{"compound": "ZnLaBr3O10", "space_group": "P-4n2, tetragonal", "method": "ML-DFT-r2SCAN", "static dielectric constant": 8.8}
{"compound": "U2Mg2(CN2)N2", "space_group": "P63/mmc", "method": "ML-DFT-HSE06", "static dielectric constant": 27.8}
{"compound": "BePO2N", "space_group": "Cm", "method": "ML-DFT-r2SCAN", "static dielectric constant": 6.25}
{"compound": "Sr5CaLa2Te7S2", "space_group": "Pm", "method": "ML-r2SCAN and r2SCAN+rVV10", "static dielectric constant": 13.3}
{"compound": "FeScCs2Fr2F10", "space_group": "P1, triclinic", "method": "ML-r2SCAN and HSE06", "static dielectric constant": 8.5}
{"compound": "CuFe5Sr3P4O19", "space_group": "P1, triclinic", "method": "ML-r2SCAN+U and HSE06", "static dielectric constant": 11.0}
{"compound": "NpRuO6", "space_group": "P4", "method": "ML-r2SCAN+U, with HSE06's ε∞", "static dielectric constant": 18.0}
{"compound": "Y2Se4", "space_group": "C2/m, monoclinic", "method": "ML-DFT-r2SCAN", "static dielectric constant": 13.8}
{"compound": "Zr2ScRbO6", "space_group": "R-3, rhombohedral", "method": "ML-PBE0", "static dielectric constant": 12.9}
{"compound": "MgMnP2O7", "space_group": "C2", "method": "ML-r2SCAN+U and HSE06", "static dielectric constant": 9.8}
{"compound": "ordered Al0.5In1.5GeTe4", "space_group": "P1, triclinic", "method": "ML-r2SCAN and r2SCAN+rVV10", "static dielectric constant": 17.1}
{"compound": "Cr2GeMo2PbO12", "space_group": "P-1", "method": "ML-r2SCAN+U and HSE06", "static dielectric constant": 18.0}